# Properties predicted by machine learning

Hf12 Pr2 Si7 [Cmmm], (021) face | ML-DFT (r2SCAN) | adsorption energy of F by r2SCAN -3.13 eV
Co4Ni2Mo5As12 [P-1], (101) surface | ML-RPBE | adsorption energy of H by RPBE -0.21 eV
ZrPt2Cu [I4/mmm], (001) surface | ML-DFT (r2SCAN) | adsorption energy of F by r2SCAN -1.43 eV
Cu2 Pd1 Sb2 [P-3m1], (0001) face | ML-RPBE | adsorption energy of O by RPBE 1.48 eV
Pt1 Si2 Sn1 Ti5 [Pm], (100) face | ML-RPBE | adsorption energy of CO by RPBE -1.88 eV
Cu4 O3 Sr1 [Cm], (001) face | an ML model of the study of adsorption in HSE06 (starting from r²SCAN's structures) | adsorption energy of S by HSE06 -0.30 eV
Al4 Mn1 Ru2 [R-3m], (0001) face | ML-RPBE | adsorption energy of O by RPBE -0.33 eV
Mg1 P2 [Cmce], (010) face | ML-RPBE | adsorption energy of CH3 by RPBE 0.92 eV